Output of a DFT surrogate.

[ML-r²SCAN+rVV10 with HSE06 band edges] P-3m1 PdTe2(0001) on P63/mmc SrIn2P2(0001) (remark: this method failed a lab check): Schottky barrier Φ_n = 0.85 eV
[ML-DFT (r2SCAN)] monoclinic Ge2O(ScO3)2 [Cm, No. 8]: bulk elastic modulus = 138 GPa
[ML-r²SCAN+rVV10] film of ruthenium aluminide (110) on barium tungstate (001) (scheelite type) (remark: this method failed a lab check): interface separation energy = 0.80 J m⁻²
[ML-r²SCAN+rVV10] Fe12Ti5 [R32]: G-modulus = 72 GPa